A fitted model's guesses for materials that may not exist.

Task: estimate the ML-r2SCAN with hybrid band edges result for a-AlScO3 on 1L-MoS2 (remark: a learned potential made the glass; this method failed a lab check).
Answer: electron tunneling barrier 2.65 eV

Task: estimate the ML-r2SCAN+rVV10 result for C9H9Br2CuO2 (C2/m).
Answer: E_f -0.21 eV/atom